# Learned estimates of DFT results for known or invented materials (not simulated directly)

Compound, Space group, Case, Method, Remark, Result
Na2Mo2Ir2Se5S3, P2/m, -, ML-r2SCAN and r2SCAN+rVV10, -, static k value 12.7
amorphous Sn66Mg23W11 oxide, -, -, ML-r2SCAN+rVV10, a learned potential made the glass, per-atom formation energy -2.03 eV atom⁻¹
"β-Al0.25In0.5Ga1.25O3/β-Ga0.75Al1.25O3 heterostructure, coherently strained to (001)-oriented β-Ga2O3", -, -, an ML model of a dielectric-dependent hybrid+SOC, this method failed a lab check, band offset CBM(β-Al1.25Ga0.75O3) − CBM(β-Al0.25In0.5Ga1.25O3) 1.28 eV
ruthenium aluminide (100) [Pm-3m]/nickel antimonide (10-10) [P63/mmc] junction, -, -, ML-r2SCAN+rVV10, this method failed a lab check, W_sep 3.63 J/m²
Cu2SiTe3, No. 9, Mg interstitial (Mg_{i}), "an ML model of the study of a defect (r2SCAN+rVV10, against HSE06's band edges)", further charges may be stable, defect formation enthalpy at mid-gap EF under the growth conditions most favourable to the defect 2.51 eV
magnesium silicide Mg2Si5, No. 15, -, ML-DFT (r2SCAN), -, predicted band gap Eg 0.00 eV
MgSn3Pd3Pt2Rh3, No. 194, -, ML-DFT (r2SCAN), -, formation energy per atom -0.48 eV atom⁻¹
BaSnO3/LaScO3 on SrSnO3(001), -, -, an ML model of a dielectric-dependent hybrid+SOC, this method failed a lab check, band offset CBM(LaScO3) − CBM(BaSnO3) 3.34 eV
zirconium tantalum aluminum germanide ZrTaAl5Ge, No. 115, -, ML-DFT (r2SCAN), -, predicted band gap Eg 0.00 eV
La2Sn3Pd4Au9 intermetallic, No. 186, (10-10) surface, ML-DFT (r2SCAN), -, work function 4.31 eV
tungsten iron carbide W3FeC2, No. 187, -, ML-DFT (r2SCAN), -, predicted band gap Eg 0.00 eV
stack with a mixed oxide of praseodymium (75%) and zirconium (25%) between amorphous SiO2 and amorphous HfO2, -, -, ML-DFT (r2SCAN), a learned potential made the glass; this method failed a lab check; the HfO2 is largely crystalline, ΔVt -0.493 V
ruthenium (Ru), No. 194, silver dissolved at low concentration, ML-DFT (r2SCAN), -, ΔH_sol (elemental solute reference) 2.03 eV
calcium magnesium boride Ca2MgB3, No. 194, -, ML-rev-vdW-DF2, -, predicted band gap Eg 0.00 eV
strontium aluminum antimonide Sr3AlSb3, No. 64, "H interstitial (H_{i}), in the growth that favours it most", ML-r2SCAN+rVV10 with HSE06 band edges, further charges may be stable, defect formation energy at mid-gap 1.34 eV
VHfRuZn intermetallic, No. 47, -, ML-DFT (r2SCAN), -, ħω_p 3.17 eV
cesium silver cerium sulfide CsAgCe2S4, No. 63, -, ML-r2SCAN+rVV10, -, formation energy per atom -1.88 eV atom⁻¹
diamond(110)–Hf3Rh5 interface, -, -, ML-r2SCAN with HSE06 band edges, this method failed a lab check, φBn 4.30 eV
BeSi4C4, No. 64, -, ML-hybrid DFT (HSE06), -, predicted band gap Eg 2.03 eV
nickel gold silicide Ni3Au4Si4, No. 71, (010) surface, ML-DFT (r2SCAN), -, work function 4.89 eV
MgV8CdMo3AsO18, P-1, -, ML-DFT (r2SCAN), -, shear elastic modulus 61 GPa
NiTi4(PO4)6, R-3, -, ML-DFT (r2SCAN), -, static k value 12.4
Ba8NiAg2 intermetallic, No. 12, (001) surface, ML-DFT (r2SCAN), -, surface formation energy 0.28 J/m²
gallium nitride (000-1)–Y3Si5 interface, -, -, ML-r2SCAN with HSE06 band edges, this method failed a lab check, φBn 0.06 eV